Neural-network predictions (not simulated directly)

We ran ML-r2SCAN on Fe and Cr on each other's sites in Cr6Fe7 (space group R-3m) (charge: 0) and found that its formation energy of a close antisite pair is -0.18 eV. We ran ML-HSE06 + spin-orbit coupling on the Al0.3125Ga0.6875N/In0.125Al0.6875Ga0.1875N heterojunction on AlN(0001) (remark: this method failed a lab check) and found that its conduction band offset (In0.125Al0.6875Ga0.1875N relative to Al0.3125Ga0.6875N) is -0.05 eV. When the V2O5(001)/rhombohedral GeTe(11-20) heterojunction is calculated with ML-r2SCAN+rVV10 with HSE06 band edges, the valence band offset (V2O5 relative to GeTe) is -2.64 eV. When HgCoTe2 (space group #164) is calculated with ML-r2SCAN, the rigidity modulus is 17.6 GPa. When TlZn6Hg11Se8 (space group #38) is calculated with ML-r2SCAN, the electron-phonon resistivity at 300 K is 100 μΩ cm. When scandium niobate (space group #13) is calculated with ML-r2SCAN, quasi-harmonic to first order, the mean linear thermal expansion coefficient at 300 K from r2SCAN is 4.9 ppm/°C. When amorphous Al-Zn-La-O (cation ratio Al:Zn:La = 62:29:9) is calculated with ML-r2SCAN with HSE06's shift (remark: a learned potential made the glass; this method failed a lab check), the predicted Tauc gap is 4.74 eV. When a BaPd5Al2(001) slab (space group #139) is calculated with ML-r2SCAN, the r2SCAN-calculated adsorption energy E_ads for CH3 is 0.51 eV. When a CoRh2Se4(100) slab (space group #227) (from the bulk band edges) is calculated with ML-HSE06, the E_vac − E_VBM is 5.81 eV. When Fe5Co5Ni6B8 (space group #187) is calculated with ML-r2SCAN, the heat of formation is -0.20 eV atom⁻¹. When the CaZr0.5Ge0.5O3/SrZr0.5Sn0.5O3 heterojunction on LaAl0.5Ga0.5O3(001) is calculated with an ML model of a dielectric-dependent hybrid + spin-orbit coupling (remark: this method failed a lab check), the conduction band offset (SrZr0.5Sn0.5O3 relative to CaZr0.5Ge0.5O3) is 0.10 eV. When the (11-22) surface of TlAuCl4 (space group P6122) (from the bulk band edges) is calculated with ML-r2SCAN+rVV10, the E_vac − E_VBM is 7.31 eV. We ran ML-HSE06 on AlCl4 (space group #14) and found that its predicted E_gap is 4.89 eV. We ran ML-r2SCAN on Ag2Te3Mo3Se4 (space group #4) and found that its hole effective mass m_h* is 1.12 m0. We ran ML-r2SCAN on neodymia (space group #167) and found that its high-frequency dielectric constant is 4.12. When Ba12LaAu6 (space group #204) is calculated with ML-r2SCAN, the heat of formation is -0.47 eV atom⁻¹. When O on Cd's site in Cd4OSe3 (space group P-43m) is calculated with ML-HSE06 (remark: further charges may be stable), the charge-state transition level (+/0) referenced to the VBM is 0.53 eV. We ran ML-r2SCAN+rVV10, without spin-orbit coupling, averaged at 300 K, over all directions on ZrTeS (space group #156) and found that its average hole effective mass is 0.34 m0. When a NiB(010)/Al(110) stack is calculated with ML-r2SCAN+rVV10 (remark: this method failed a lab check), the separation work is 2.63 J m⁻². We ran ML-r2SCAN+rVV10 with HSE06 band edges on a TaC(100) contact to 1L BiOCl (remark: this method failed a lab check) and found that its n-type Schottky barrier is -0.49 eV. When a W3Mo gate on a-HfSiO4 is calculated with ML-r2SCAN (remark: a learned potential made the glass; this method failed a lab check), the EWF is 4.19 eV. When ScF3(100) contacted by TbTe(100) is calculated with ML-r2SCAN+rVV10 with HSE06 band edges (remark: this method failed a lab check; 4f levels left out), the n-type Schottky barrier is 0.87 eV. When Ni5Si (space group C2/m) is calculated with ML-r2SCAN, the heat of formation is -0.24 eV atom⁻¹. When a ZrZn2Co3(111) slab (space group #123) is calculated with ML-r2SCAN, the DFT-r2SCAN adsorption energy of atomic oxygen is -1.72 eV. We ran ML-r2SCAN+rVV10 on Rb3AsSe3 (space group R3m) and found that its heat of formation is -1.05 eV atom⁻¹. When NbNiGe (space group #62) is calculated with ML-r2SCAN, the B_0 is 202 GPa. We ran ML-DD-RSH-CAM on a vacancy on the S sublattice in TiSiS4 (space group #38) (remark: further charges may be stable) and found that its charge-state transition level (0/−) referenced to the VBM is 1.40 eV. We ran ML-r2SCAN on amorphous Si23.3Al13.1La3.2O39.3N21.2 (remark: a learned potential made the glass) and found that its per-atom formation energy is -2.33 eV atom⁻¹. We ran ML-r2SCAN with hybrid band edges on a-Sc0.6La0.4O1.5/GaN (remark: a learned potential made the glass; this method failed a lab check) and found that its conduction band offset (Sc0.6La0.4O1.5 relative to GaN) is 1.74 eV. When LiCa2NiN2 (space group #47) is calculated with ML-r2SCAN, the B_0 is 84 GPa. We ran ML-r2SCAN on Ag2CdSnSe3S (space group Cm) and found that its r2SCAN electronic dielectric constant is 8.7. When a Dy dopant on a Cu site in AgCuSiTe3 (space group #9) is calculated with ML-r2SCAN+rVV10 with HSE06 band edges (remark: further charges may be stable; 4f levels left out), the charge-state transition level (0/−) referenced to the VBM is 0.76 eV.